1. Sc3Al5O12 (space group Pm-3): ML-r2SCAN, averaged at 300 K, over all directions direction-averaged hole mass 4.4 m_e
2. NaScGeS3 (space group P21/m): ML-r2SCAN+rVV10 hole mass 0.91 m_e